formula	space group	case	theory	remark	result
Mg<sub>3</sub>Sb<sub>2</sub>As<sub>2</sub>O<sub>6</sub>F<sub>6</sub>	Pc, no. 7	(010) surface, from the bulk band edges	ML-r2SCAN	-	IP 6.84 eV
Lu<sub>2</sub>O<sub>3</sub>(110)/ZnSe<sub>2</sub>(100) heterojunction	-	-	ML-r2SCAN+rVV10 with HSE06 band edges	-	ΔE<sub>v</sub> (Lu<sub>2</sub>O<sub>3</sub> relative to ZnSe<sub>2</sub>) -2.11 eV
HgAg<sub>48</sub>ScCsS<sub>25</sub>	P2<sub>1</sub>/c, no. 14	(10-2) surface	ML-r2SCAN	-	surface energy 0.33 J m-2
single-layer PdSe<sub>2</sub>/Td-WTe<sub>2</sub> interface	-	-	ML-r2SCAN+rVV10	-	unrelaxed W<sub>sep</sub> 0.28 J m-2
YScAs2	P4/mmm	-	ML-r2SCAN	-	plasma energy 2.07 eV
Bi<sub>3</sub>O<sub>2</sub>S<sub>3</sub>	I4/mmm, no. 139	H<sub>i</sub> center	ML-r2SCAN+rVV10 with HSE06 band edges	further charges may be stable	donor level (0/+) above E<sub>v</sub> 0.82 eV
Sr2AlSbO5	P21	-	ML-r2SCAN	-	rigidity modulus 34.6 GPa
KNbO3/SrHfO3 on Sr0.5Pb0.5ZrO3(001)	-	-	an ML model of a dielectric-dependent hybrid + spin-orbit coupling	this method failed a lab check	ΔE<sub>v</sub> (KNbO<sub>3</sub> relative to SrHfO<sub>3</sub>) 0.76 eV
manganese cobalt germanide Mn<sub>7</sub>Co<sub>7</sub>Ge<sub>4</sub>	P-3m1, no. 164	V<sub>Ge</sub>[0] center, germanium chemical potential at its upper limit	ML-r2SCAN	-	formation enthalpy 2.34 eV
Zr<sub>3</sub>Cu<sub>5</sub> intermetallic	P2<sub>1</sub>, no. 4	-	ML-r2SCAN	-	plasma energy 2.32 eV
aluminum tungsten oxide AlWO<sub>4</sub>	C2/m, no. 12	Cl<sub>O</sub> center	ML-r2SCAN with HSE06 band edges	further charges may be stable	donor level (0/+) above E<sub>v</sub> 1.66 eV
Ca3Y7Zr3FeN10	R-3m	-	ML-r2SCAN	-	predicted E<sub>gap</sub> 0.00 eV
HfO<sub>2</sub>-SrO-Nb<sub>2</sub>O<sub>5</sub> glass (20.4 mol% SrO and 7.5 mol% Nb<sub>2</sub>O<sub>5</sub>, balance HfO<sub>2</sub>)	-	-	ML-r2SCAN+rVV10	a learned potential made the glass	mass per unit volume 7.70 g cm⁻³
Ga<sub>2</sub>O<sub>3</sub>-ZrO<sub>2</sub>-HfO<sub>2</sub>-SiO<sub>2</sub> glass (28.8 mol% ZrO<sub>2</sub>, 17.3 mol% HfO<sub>2</sub> and 10.1 mol% SiO<sub>2</sub>, balance Ga<sub>2</sub>O<sub>3</sub>)	-	-	ML-r2SCAN+rVV10	a learned potential made the glass	mass per unit volume 5.63 g cm⁻³
Zn<sub>4</sub>Ge<sub>4</sub>As<sub>3</sub>PN<sub>4</sub>	C2/c, no. 15	-	ML-r2SCANh	-	static k value 12.1
scandium iron iridium germanide Sc<sub>3</sub>FeIr<sub>2</sub>Ge<sub>3</sub>	P3c1, no. 158	-	ML-r2SCAN	-	rigidity modulus 66 GPa
Sr20Ag33	Cm	(010) surface	ML-r2SCAN+rVV10	-	work function Φ 2.98 eV
K<sub>0.5</sub>Ag<sub>0.5</sub>NbO<sub>3</sub>/BiAlO<sub>3</sub> interface on NaNbO<sub>3</sub>(001)	-	-	an ML model of a dielectric-dependent hybrid + spin-orbit coupling	this method failed a lab check	ΔE<sub>c</sub> (BiAlO<sub>3</sub> relative to K<sub>0.5</sub>Ag<sub>0.5</sub>NbO<sub>3</sub>) 0.35 eV
HfNi<sub>2</sub>Rh intermetallic	P4/mmm, no. 123	-	ML-r2SCAN	-	plasma energy 4.03 eV
niobium vanadium boride NbVB<sub>4</sub>	Immm, no. 71	-	ML-r2SCAN	-	E<sub>form</sub> -0.76 eV per atom
NaSbF6	Ia-3	-	ML-r2SCAN	-	E<sub>form</sub> -2.73 eV per atom
RhGa<sub>4</sub> intermetallic	P3<sub>1</sub>21, no. 152	interchange of one Rh atom and one Ga atom, charge: 0	ML-r2SCAN	-	energy cost of swapping two nearby atoms 1.59 eV
Re<sub>3</sub>Al intermetallic	Pm-3n, no. 223	(111) surface	ML-PBEsol	-	work function Φ 4.70 eV
Sr<sub>0.5</sub>Ca<sub>0.5</sub>Hf<sub>0.25</sub>Sn<sub>0.75</sub>O<sub>3</sub>/LaScO<sub>3</sub> interface on NdGaO<sub>3</sub>(001)	-	-	an ML model of a dielectric-dependent hybrid + spin-orbit coupling	this method failed a lab check	ΔE<sub>c</sub> (LaScO<sub>3</sub> relative to Sr<sub>0.5</sub>Ca<sub>0.5</sub>Hf<sub>0.25</sub>Sn<sub>0.75</sub>O<sub>3</sub>) 1.24 eV